Bi3(TeS6)(BS3) in P63 by ML-HSE06 -> predicted E_gap 2.0 eV
Ca2AlRuO6 in P4/mmm by ML-r2SCAN -> static relative permittivity 42
non-crystalline Si-B-Sr-O (cation ratio Si:B:Sr = 62:24:14) by ML-r²SCAN with HSE06's shift (remark: a learned potential made the glass; this method failed a lab check) -> predicted optical band gap (Tauc) 7.0 eV
non-crystalline Si0.718N0.282:H (22 at.% H, 2.272 g/cm3) by ML-r2SCAN (remark: a learned potential made the glass) -> static dielectric constant 11
Cd4Se3Te in Pmn21, Se antisite on the Cd site (Se_Cd) by ML-HSE06 (remark: further charges may be stable) -> trap level Et − Ev (+/0) 0.3 eV
LiPd4Au4 in I4/mmm, (001) surface by ML-r2SCAN -> vacuum work function 5.1 eV
Gd3CuSnS7 in P63 by ML-r2SCAN -> K0 59 GPa
Cu host with Ca solute at T = 850 K by ML-r2SCAN -> ΔG_seg at grain boundaries -1.3 eV
Li4BeAl2TcO9 in I4 by ML-r2SCAN -> predicted E_gap 0.4 eV
amorphous Ga78Fe22 oxide by ML-r²SCAN with HSE06's shift (remark: a learned potential made the glass; this method failed a lab check) -> predicted optical band gap (Tauc) 3.6 eV
CoTe7Se8O32 in P1 by ML-r2SCAN -> effective hole mass 12 m0
Y2TiO5 in R3, at 300 K by ML-r2SCAN -> lattice contribution to thermal conductivity in the isotopically pure limit 5 W/mK
Ca3MgAgGePdAu5 in P4/nmm by ML-HSE06 -> predicted E_gap 0.0 eV
ScMg2In in P4/mmm by ML-r2SCAN -> predicted E_gap 0.0 eV
lacunar spinel GaNb4Se8 (100) by ML-RPBE -> ΔE_O (RPBE) 0.3 eV
glaserite-type K3ScV2O8 (20-21), from the bulk band edges by ML-r2SCAN -> ionisation energy 6.1 eV
monolayer MoSi2N4 on Co(0001) by ML-r²SCAN+rVV10 -> ideal work of separation (unrelaxed) 0.5 J m-2
ThO2(111) covered by Tl(0001) by ML-r²SCAN+rVV10 (remark: this method failed a lab check) -> interfacial work of separation 0.5 J m-2
Ca5La5Al4In2 in P2221 by ML-r2SCAN -> predicted E_gap 0.0 eV
K3NbTeS3 in P1 by ML-r²SCAN and r²SCAN+rVV10 -> static relative permittivity 7
non-crystalline Mg21.8Si19.4O55.3N3.5 by ML-HSE06 (remark: a learned potential made the glass) -> predicted bandgap with tail states 4.7 eV
ZrSc3Bi7Sb7 in R-3m by ML-r²SCAN+rVV10 -> G 24 GPa
PbHf2O2 in I4/mmm by ML-r²SCAN+rVV10 -> predicted E_gap 0.0 eV
AgIn2PS2 in I-4m2, Ge on In's site by ML-r²SCAN+rVV10 with HSE06 band edges (remark: further charges may be stable) -> trap level Et − Ev (+/0) 1.1 eV